The following values are all machine-learning estimates of the named functional's results, rather than calculations or measurements. Some random noise has been added.

Here the work of adhesion (energy per area to part the interface into relaxed surfaces, leaving the impurity where the energy is lower) for tetragonal zirconia-type ZrO2(101) coated with Cu3Au(111), with 13.2 atoms of H per square nanometre at the boundary (remark: not checked against measurements) is given by ML-estimated DFT (r2SCAN) as 0.3 J m-2.
Checked the ML-estimated DFT (r2SCAN) relaxed work of separation (cost per unit area of detaching the film, with the impurity on the more favourable face) for RuAl(110) on NiGe(011) with N at an areal density of 5.6 nm^-2 trapped beneath the film (remark: not checked against measurements) and got 1.3 J m-2.
ML-estimated hybrid DFT (HSE06) predicts the binding energy (positive if they attract) (between neutral defects) for the Sc_i–Be_Zn complex in cubic zinc sulphide to be 0.71 eV.
The entry for a layer of Cd(0001) on a substrate of B-terminated AlB2(0001) with 1.8e14 atoms/cm² of Cl sandwiched between them (remark: not checked against measurements) records the ML-estimated DFT (r2SCAN) work of separation (relaxed separated slabs minus the joined interface, per unit area, with the impurity on its preferred side) as about 0.9 J m-2.
ML-estimated DFT (r2SCAN) interfacial segregation energy for interstitial Ta where PdCoO2 meets Si(111) (remark: an idealized interface): -1.9 eV.
Modelling the gallium-chlorine pair (Ga_B–Cl_N) in h-BN (No. 194) with ML-estimated hybrid DFT (HSE06), one finds that the binding energy of the complex (energy cost of separating the pair) for neutral defects is about 4.8 eV.
For an extra Pd atom between lattice sites at the interface that Si(100) forms with Ti3Sb (relaxed from COD 1531827) (remark: an idealized interface), we find the ML-estimated DFT (r2SCAN) interface segregation energy (referenced to the dopant inside the semiconductor, negative if the best interface site attracts it) to be about -1.77 eV.
For the Ir(111)/KCl(001) stack with a sheet density of 8.2e14 N atoms per cm² between the layers (remark: not checked against measurements), ML-estimated DFT (r2SCAN) gives the work of separation (relaxed separated slabs minus the joined interface, per unit area, with the impurity on its preferred side) as about 0.06 J m-2.
The short answer is that the ML-estimated r²SCAN+rVV10 relaxed interfacial work of separation for the Nb(110)-on-BaF2(110) interface carrying a sheet density of 3.7e14 C atoms per cm² (remark: this method failed a lab check: a work of adhesion's change between two substrates) is 0.5 J m-2.
ML-estimated hybrid DFT (HSE06) | Ba on C's site next to Pd on C's site in C (Fd-3m) | binding energy (positive if they attract) (between neutral defects) | about 0.8 eV
Turning to Zn occupying one Ge site at the plane of contact between Hf2Si and Ge(100) (remark: an idealized interface), the ML-estimated DFT (r2SCAN) segregation energy (best interface site versus semiconductor bulk, negative values favour pile-up) amounts to -1.1 eV.
According to ML-estimated DFT (r2SCAN), the relaxed separation work (lower of the values for leaving the impurity on the film or on the substrate) for the Mo(110)/Mo2N(001) interface after the addition of B impurities at 9.2e14 cm⁻² (remark: not checked against measurements) equals 3.96 J m-2.
The E_bind (positive = bound) for neutral defects obtained with ML-estimated hybrid DFT (HSE06) for Pd at an interstitial site neighboring Al-site Re (Pd_i–Re_Al) in B3 aluminum arsenide is about 0.72 eV.
Q: What is the ML-estimated r²SCAN+rVV10 relaxed interfacial work of separation for Al(001) on TaSi2(0001) with S at 7.1 atoms per nm² trapped beneath the film (remark: this method has passed no lab check, and failed one on pairs that react)? A: 1.4 J m-2.
We report the ML-estimated DFT (r2SCAN) segregation energy for Bi at a site normally held by Ge at an interface site in the PtGe2/Ge(111) stack (remark: an idealized interface) as -1.5 eV.
According to ML-estimated DFT (r2SCAN), the dopant segregation energy (positive if the dopant prefers the semiconductor interior to every interface site) for one Se atom in place of a host Si atom at the interface of Mo on SiGe(110) (remark: an idealized interface) equals -2.17 eV.
Using ML-estimated DFT (r2SCAN), we find that the interface segregation energy (lowest-energy interface site minus semiconductor bulk site) for a single N interstitial where amorphous SiO2 meets Si(100) (remark: an idealized interface; a learned potential made the glass) is -1.20 eV.
